Machine-learning estimates for real and hypothetical materials (not simulated directly)

Co16Ta6Si7 (Fm-3m, #225), (1 1 0) surface plane by ML-r²SCAN -> surface energy σ 2.75 J/m²
Hg0.125Zn0.875S0.1875Se0.8125–GaAs1−xSbx (x = 0.125) heterointerface, coherently strained to (001)-oriented GaAs by ML-HSE06 + spin-orbit coupling (remark: this method failed a lab check) -> valence band discontinuity ΔEv (positive if higher in Hg0.125Zn0.875S0.1875Se0.8125) -1.02 eV
GeTiO4 (I41/a, #88), (0 0 1) surface plane by ML-r²SCAN+rVV10 -> ionisation energy 8.08 eV
AlBe3PTe3 (Pmc21, #26), (0 1 0) surface plane by ML-r²SCAN -> ionisation energy 5.36 eV
glassy ITZO (Zn:In:Sn = 73:17:10) by ML-r²SCAN (remark: a learned potential made the glass) -> zero-frequency dielectric constant 13.8
HfAg2Ba2S5 (C2/m, #12), (0 1 0) surface plane by ML-r²SCAN+rVV10 -> ionisation energy 4.68 eV
Zr9Au4Mg11 (P42/mmc, #131) by ML-r²SCAN -> estimated VBM–CBM gap 0.00 eV
Mo2TlCsO8 (P-3m1, #164), (0001) surface plane, from the bulk band edges by ML-HSE06 -> ionisation energy 7.50 eV
glassy gallium tin zinc oxide (Sn/(Ga+Sn+Zn) = 0.39, Zn/(Ga+Sn+Zn) = 0.18) by ML-r²SCAN (remark: a learned potential made the glass) -> zero-frequency dielectric constant 13.4
IrPO4 (Cmcm, #63) by ML-r²SCAN+U+rVV10 -> formation energy -1.68 eV/atom
Ba3Si2Po6 (R-3c, #167), temperature: 300 by ML-r²SCAN -> Tr(κL)/3 of the isotopically pure material at 300 K (BTE, r2SCAN functional) 0.35 W/mK
ZrScAcBaO6 (C2/m, #12) by ML-r²SCAN -> effective mass of holes 2.41 m_e
silicon (Si) (P3121, #152), (01-11) surface plane by ML-r²SCAN+rVV10 -> surface energy σ 1.49 J/m²
Cu3CaSr2O6 (P4/mmm, #123) by ML-r²SCAN+U -> plasma frequency ωp 2.01 eV
C32H24N2O2 (C2, #5) by ML-r²SCAN+U -> effective mass of holes 7.8 m_e
I4/mmm Ca4P2O(001)/Pnma SrZnO2(001) interface by ML-r²SCAN+rVV10 (remark: this method failed a lab check) -> work of separation 1.24 J/m²